monoclinic Sr4Y2MoSO12 (space group No. 8) by ML-r2SCAN+U → elastic constant C33 193 GPa
trigonal Zr2Ni4GaMg (space group No. 164) by ML-r2SCAN meta-GGA → elastic constant C33 217 GPa
tetragonal Ti2Zn9SiRh12 (space group No. 123) by ML-r2SCAN meta-GGA → elastic constant C33 291 GPa
tetragonal Ag2CuSnSe4 (space group No. 121) by ML-r2SCAN+rVV10 → elastic constant C33 70 GPa
monoclinic Ba2SrCa3Se6 (space group No. 12) by ML-r2SCAN+rVV10 → elastic constant C33 79 GPa
monoclinic Gd6CO3N2 (space group No. 12) by ML-r2SCAN meta-GGA → elastic constant C33 267 GPa
tetragonal Ge2Mn2Se5 (space group No. 123) by ML-r2SCAN meta-GGA → elastic constant C33 71 GPa
hexagonal Sr2ZnIn3Pt4 (space group No. 183) by ML-r2SCAN meta-GGA → elastic constant C33 118 GPa
monoclinic C4H10F4O2W (space group No. 9) by ML-r2SCAN+rVV10 → elastic constant C33 28 GPa
orthorhombic Ca2Ni9Au (space group No. 65) by ML-r2SCAN meta-GGA → elastic constant C33 249 GPa
tetragonal VMn2Co (space group No. 123) by ML-r2SCAN meta-GGA → elastic constant C33 246 GPa
tetragonal Rh4Ga3Si (space group No. 139) by ML-r2SCAN meta-GGA → elastic constant C33 289 GPa